At the ML-r2SCAN + spin-orbit coupling level, Cs3CaGe2Cl9 in P-3m1 shows a r²SCAN energy gap with spin-orbit interaction of 2.77 eV.
According to ML-r2SCAN + spin-orbit coupling, GdNbO4 in I41/a has a r²SCAN energy gap with spin-orbit interaction of 4.37 eV.
At the ML-r2SCAN + spin-orbit coupling level, dichlorodioxomolybdenum(VI) (MoO2Cl2) in Cc shows a r²SCAN energy gap with spin-orbit interaction of 2.22 eV.
According to ML-r2SCAN + spin-orbit coupling, SrAg2PoF8 in Pmmm has a r²SCAN energy gap with spin-orbit interaction of 2.08 eV.
At the ML-r2SCAN + spin-orbit coupling level, ordered MgSe0.75S0.25 in Pmn2_1 shows a r²SCAN energy gap with spin-orbit interaction of 3.54 eV.
At the ML-r2SCAN + spin-orbit coupling level, BiInSn2O5 in Cmc2_1 shows a r²SCAN energy gap with spin-orbit interaction of 1.49 eV.
At the ML-r2SCAN + spin-orbit coupling level, Tl11H10O5 in P2_1 shows a r²SCAN energy gap with spin-orbit interaction of 1.33 eV.
According to ML-r2SCAN + spin-orbit coupling, Rb2KHfSF5 in P2_1/m has a r²SCAN energy gap with spin-orbit interaction of 4.48 eV.
According to ML-r2SCAN + spin-orbit coupling, Rb2NaInAs2 in Ibam has a r²SCAN energy gap with spin-orbit interaction of 1.10 eV.
At the ML-r2SCAN + spin-orbit coupling level, BaSb2F10 in Cc shows a r²SCAN energy gap with spin-orbit interaction of 4.29 eV.
According to ML-r2SCAN + spin-orbit coupling, LaIn2AlS6 in C2/c has a r²SCAN energy gap with spin-orbit interaction of 2.25 eV.
At the ML-r2SCAN + spin-orbit coupling level, PtIrBr7 in P-1 shows a r²SCAN energy gap with spin-orbit interaction of 0.91 eV.
According to ML-r2SCAN + spin-orbit coupling, W8I9N3S in P2_1 has a r²SCAN energy gap with spin-orbit interaction of 0.75 eV.
According to ML-r2SCAN + spin-orbit coupling, Mn(NH2)2F2 in C2/m has a r²SCAN energy gap with spin-orbit interaction of 1.71 eV.
At the ML-r2SCAN + spin-orbit coupling level, Ba5Ca2In4Sn2O17 in Iba2 shows a r²SCAN energy gap with spin-orbit interaction of 1.81 eV.
According to ML-r2SCAN + spin-orbit coupling, Pt4Pb8Se7S in P1 has a r²SCAN energy gap with spin-orbit interaction of 0.14 eV.